Machine-learning estimates, not calculations

Crystal, Theory, Remark, Ideal work of separation [J m-2]
NaBr(100) (Fm-3m) covered by Tc(0001) (P6₃/mmc), ML-estimated r2SCAN+rVV10, this method failed a lab check: work of separation, 0.61
FeB(210) (Pnma) covered by Os(10-10) (P6₃/mmc), ML-estimated r2SCAN+rVV10, -, 4.78
P6/mmm ScB2(0001) on R-3m Ge4As2Te7(0001), ML-estimated r2SCAN+rVV10, this method failed a lab check: work of separation, 2.04
NiGe(001) (Pnma) covered by Pd(111) (Fm-3m), ML-estimated r2SCAN+rVV10, -, 3.46
SnO₂(100) (P4₂/mnm) covered by Ti₂GaN(0001) (P6₃/mmc), ML-estimated r2SCAN+rVV10, this method failed a lab check: work of separation, 5.22
CdSe(11-20) (P6₃mc) covered by ScS(100) (Fm-3m), ML-estimated r2SCAN+rVV10, this method failed a lab check: work of separation, 0.58
Na₂HgO₂(001) (I4/mmm) covered by GdTaO₄(11-1) (P2/c), ML-estimated r2SCAN+rVV10, -, 0.59
SiS₂(110) (Ibam) covered by CaPtO₃(001) (Cmcm), ML-estimated r2SCAN+rVV10, -, 0.37